A fitted model's guesses (not first-principles results).

Ir9W2Ti (P4/mmm)
functional: ML-r2SCAN
shear modulus: 224 GPa